Estimates, from a fitted model

For each compound: ML-estimated atomic volume [Å³]; ML-estimated formation enthalpy [eV/at.]; ML-estimated bulk modulus [GPa]; ML-estimated thermal conductivity λ [W/(m K)]; ML-estimated tensile modulus [GPa]
KSi7H4ClO2 | 17.54 -0.64 27.0 2.60 44.7
Te4PS4Cl2O4F6 | 20.6 -1.25 15.7 0.88 21.0
Mn2TaIr5B2 | 12.75 -0.47 291 10.5 305
Sr3Cd2Ni4P6 | 19.02 -0.78 70 16.2 100
BaLiGaSe3 | 26.3 -1.51 35.9 1.24 51
NaCa3Ti2Ni7F29 | 12.30 -2.97 75 2.06 89
Mg3Ir2 | 17.40 -0.33 114 22.5 117
La3Ti5Fe15O37 | 11.03 -2.38 186 3.59 194
Cd4Ti6Cl6O13 | 15.36 -2.49 69 2.18 82
Ca2Hf2TiO8 | 12.39 -3.59 140 1.91 195
P3C18F19 | 13.43 -1.06 8.6 2.33 11.0
Cr6Te2Ni (P-62m) | 15.38 -0.09 91 2.96 105
Cs4O8P2Zn | 19.02 -2.47 34.0 0.85 40.7
PrHf2 (I4/mmm) | 26.2 -0.07 64 10.7 77
Sn3YF9(H2O) | 15.05 -2.55 25.1 0.75 31.1
In6P5As | 25.8 -0.35 66 16.1 82
Ce2Ge5Ru3 | 18.11 -0.68 126 2.49 154
Li2FeCl4 | 19.70 -1.72 29.0 1.25 34.7
TlSrO3 | 14.64 -1.81 116 1.94 112
La4Mg6Mo9O36 | 14.11 -2.64 75 2.73 89
GaV(SeO4)2 | 13.11 -1.56 40.1 2.06 77
ZrCs2PbSe4 | 35.1 -1.30 20.5 0.454 28.5
NaMgOF | 10.96 -2.99 86 8.7 150
La4FeS6O | 22.1 -2.38 75 1.44 81
C16H10Ni3N7Cl3 | 12.55 -0.01 18.3 3.18 30.1
B0.06Tm1.94SiO5 | 12.43 -3.71 128 3.21 172
BaAg2TiSe4 | 26.3 -1.06 35.8 0.500 37.1
ErNiP4 | 16.48 -0.77 121 7.1 170
ScMo2 | 17.98 -0.06 172 36.2 153
Mg3H14S3Br2O16 | 10.60 -1.50 33.6 1.31 45.8
Na3Ag2Sb5S10 | 24.1 -0.51 26.1 0.67 30.6
Ag3NaO13 | 14.66 -0.13 25.3 2.24 35.1